Surrogate-model predictions

Crystal	Space group	System	Method	Result
diamond cubic Si	Fd-3m	carbon-silver pair (C_{Si}–Ag_{Si})	estimated DFT-HSE06	binding energy (positive if they attract) (Ag_Si(0) + C_Si(0) → Ag_Si–C_Si(0)) 0.77 eV
low quartz (SiO2)	-	potassium-barium pair (K_{i}–Ba_{Si})	estimated DFT-HSE06	binding energy (positive if they attract) (Ba_Si(0) + K_i(+1) → Ba_Si–K_i(+1)) 1.49 eV
corundum (Al2O3)	-	hafnium-bromine pair (Hf_{Al}–Br_{O})	surrogate DFT-HSE06	binding energy (positive if they attract) (Br_O(-1) + Hf_Al(0) → Br_O–Hf_Al(-1)) 1.7 eV
zinc blende GaAs	F-43m	beryllium-zinc pair (Be_{i}–Zn_{Ga})	ML-DFT-HSE06	binding energy (positive if they attract) (Zn_Ga(-1) + Be_i(+2) → Zn_Ga–Be_i(+1)) 0.94 eV
Ge-I	-	lithium-cobalt pair (Li_{i}–Co_{i})	ML-predicted DFT-HSE06	binding energy (positive if they attract) (Co_i(+1) + Li_i(+1) → Co_i–Li_i(+2)) -0.18 eV
beta-Ga2O3	C2/m	As on O's site next to Ge on Ga's site	surrogate DFT-HSE06	binding energy (positive if they attract) (As_O(+5) + Ge_Ga(+1) → As_O–Ge_Ga(+6)) -1.54 eV
rutile SnO2	-	indium-hafnium pair (In_{Sn}–Hf_{Sn})	estimated DFT-HSE06	binding energy (positive if they attract) (Hf_Sn(0) + In_Sn(-1) → Hf_Sn–In_Sn(-1)) 0.11 eV
baddeleyite (ZrO2)	-	lanthanum-boron pair (La_{Zr}–B_{Zr})	ML-DFT-HSE06	binding energy (positive if they attract) (B_Zr(+2) + La_Zr(0) → B_Zr–La_Zr(+2)) 1.54 eV
wurtzite GaN	P63mc	complex formed by interstitial vanadium and a nitrogen vacancy	surrogate DFT-HSE06	binding energy (positive if they attract) (Fermi level at mid-gap) 0.65 eV
wurtzite ZnO	P63mc	Nb on Zn's site next to interstitial H	ML-predicted DFT-HSE06	binding energy (positive if they attract) (Nb_Zn(+1) + H_i(+1) → Nb_Zn–H_i(+2)) -0.43 eV
monoclinic HfO2	-	complex formed by interstitial vanadium and a lanthanum atom occupying a hafnium lattice site	estimated DFT-HSE06	binding energy (positive if they attract) (La_Hf(0) + vanadium_i(+3) → La_Hf–vanadium_i(+3)) 0.36 eV
3C-SiC	F-43m	nitrogen-arsenic pair (N_{C}–As_{C})	estimated DFT-HSE06	binding energy (positive if they attract) (As_C(+1) + N_C(+1) → As_C–N_C(+2)) -0.41 eV
cubic Y2O3	-	copper-vacancy pair (Cu_{i}–V_{Y})	surrogate DFT-HSE06	binding energy (positive if they attract) (between neutral defects) 6.9 eV
cubic BAs	-	oxygen-beryllium pair (O_{As}–Be_{B})	surrogate DFT-HSE06	binding energy (positive if they attract) (Be_B(-1) + O_As(+1) → Be_B–O_As(0)) 1.72 eV
cubic BN	-	lithium-aluminum pair (Li_{i}–Al_{B})	ML-predicted DFT-HSE06	binding energy (positive if they attract) (between neutral defects) 0.5 eV
wurtzite AlN	-	iron-beryllium pair (Fe_{Al}–Be_{Al})	ML-predicted DFT-HSE06	binding energy (positive if they attract) (Be_Al(-1) + Fe_Al(0) → Be_Al–Fe_Al(-1)) 0.11 eV
rutile GeO2	-	complex formed by interstitial vanadium and a fluorine atom occupying an oxygen lattice site	ML-DFT-HSE06	binding energy (positive if they attract) (F_O(+1) + vanadium_i(+2) → F_O–vanadium_i(+3)) -0.63 eV
ordered Hf0.5Zr0.5O2	Pc	magnesium-iron pair (Mg_{Hf}–Fe_{Zr}), modeled as an ordered alloy	surrogate DFT-HSE06	binding energy (positive if they attract) (between neutral defects) 0.79 eV
cubic In2O3	-	oxygen-silver pair (O_{i}–Ag_{In})	ML-predicted DFT-HSE06	binding energy (positive if they attract) (Ag_In(-1) + O_i(0) → Ag_In–O_i(-1)) 0.97 eV
beta-Si3N4	P63/m	sodium-lanthanum pair (Na_{Si}–La_{Si})	estimated DFT-HSE06	binding energy (positive if they attract) (La_Si(-1) + Na_Si(-2) → La_Si–Na_Si(-3)) -0.02 eV
2H-MoS2	P63/mmc	sodium-niobium pair (Na_{i}–Nb_{Mo})	surrogate DFT-HSE06	binding energy (positive if they attract) (Nb_Mo(-1) + Na_i(+1) → Nb_Mo–Na_i(0)) 0.38 eV
InGaZnO4	P2/m	Y on Zn's site next to interstitial N, an ordered alloy	estimated DFT-HSE06	binding energy (positive if they attract) (Y_Zn(+1) + N_i(+1) → Y_Zn–N_i(+2)) -0.29 eV
diamond (C)	-	oxygen-cadmium pair (O_{C}–Cd_{C})	ML-predicted DFT-HSE06	binding energy (positive if they attract) (Fermi level at the conduction band's bottom) 3.17 eV
MgO	Fm-3m	Ga on Mg's site next to Ge on Mg's site	ML-estimated DFT-HSE06	binding energy (positive if they attract) (between neutral defects) 0.55 eV